Surrogate-model predictions

monoclinic MoO2 (10-1) deposited on rhombohedral Zr3O (0001) by ML-r2SCAN+rVV10 → work of separation W_sep 4.02 J m⁻²
cubic Pt (111) deposited on cubic Mg2Sn (111) by ML-r2SCAN+rVV10 (remark: this method failed a lab check: work of separation) → work of separation W_sep 2.48 J m⁻²
tetragonal In (110) deposited on rhombohedral LaCuO3 (01-12) by ML-r2SCAN+rVV10 → work of separation W_sep 3.41 J m⁻²
cubic Mo (100) deposited on hexagonal YGa2 (10-11) by ML-r2SCAN+rVV10 → work of separation W_sep 3.36 J m⁻²
Pt (001) coating on CrB-structured TaB (101) by ML-r2SCAN+rVV10 (remark: this method has passed no lab check, and failed one on pairs that react) → work of separation W_sep 4.85 J m⁻²
cubic TbMg (111) deposited on trigonal Ta2C (0001) by ML-r2SCAN+rVV10 → work of separation W_sep 2.85 J m⁻²
cubic Pb (111) deposited on rhombohedral RbYS2 (10-14) by ML-r2SCAN+rVV10 (remark: this method failed a lab check: work of separation) → work of separation W_sep 0.4 J m⁻²
trigonal Ag2F (01-11) deposited on tetragonal NbP (103) by ML-r2SCAN+rVV10 → work of separation W_sep 1.45 J m⁻²
Fm-3m AgCl(100) on Fddd RuAl2(001) by ML-r2SCAN+rVV10 → work of separation W_sep 1.19 J m⁻²
tetragonal Nb5Se4 (110) deposited on tetragonal Ta5Si3 (211) by ML-r2SCAN+rVV10 → work of separation W_sep 2.06 J m⁻²
cubic Pd (100) deposited on cubic Al (110) by ML-r2SCAN+rVV10 → work of separation W_sep 4.94 J m⁻²
tetragonal NbGa3 (101) deposited on cubic Co2MnSi (211) by ML-r2SCAN+rVV10 → work of separation W_sep 3.67 J m⁻²
Y (0001) coating on TaN-terminated TaN (0001) (ε-TaN type) by ML-r2SCAN+rVV10 (remark: this method has passed no lab check, and failed one on pairs that react) → work of separation W_sep 4.23 J m⁻²
cubic LiZnP (110) deposited on hexagonal WS2 (0001) by ML-r2SCAN+rVV10 → work of separation W_sep 0.34 J m⁻²
Pm-3n Cr3Si(110) on Cmcm Pd3S(001) by ML-r2SCAN+rVV10 → work of separation W_sep 4.35 J m⁻²
cubic YPd3 (111) deposited on cubic AlAs (110) by ML-r2SCAN+rVV10 (remark: this method failed a lab check: work of separation) → work of separation W_sep 1.85 J m⁻²
orthorhombic RuB2 (110) deposited on tetragonal K2MgH4 (001) by ML-r2SCAN+rVV10 (remark: this method failed a lab check: work of separation) → work of separation W_sep 0.76 J m⁻²
Li (110) coating on rock salt-structured LiF (001) by ML-r2SCAN+rVV10 (remark: this method failed a lab check: a work of adhesion's change between two substrates) → work of separation W_sep 0.37 J m⁻²
Pm-3m HoTl(110) on Pbca HfO2(010) by ML-r2SCAN+rVV10 (remark: this method failed a lab check: work of separation) → work of separation W_sep 1.97 J m⁻²
cubic HfIr3 (110) deposited on hexagonal PdTe (10-11) by ML-r2SCAN+rVV10 → work of separation W_sep 3.09 J m⁻²
I4/mmm Y2BiO2(101) on R-3m KDyS2(0001) by ML-r2SCAN+rVV10 (remark: this method failed a lab check: work of separation) → work of separation W_sep 0.91 J m⁻²
Cd (0001) coating on Al-terminated 312 MAX-structured Ti3AlC2 (0001) by ML-r2SCAN+rVV10 (remark: this method has passed no lab check, and failed one on pairs that react) → work of separation W_sep 1.5 J m⁻²
rhombohedral Ni3C (11-23) deposited on tetragonal La2BiO2 (103) by ML-r2SCAN+rVV10 → work of separation W_sep 1.97 J m⁻²
P42/mnm CrO2(101) on R-3m Ti5Al2C3(0001) by ML-r2SCAN+rVV10 → work of separation W_sep 5.27 J m⁻²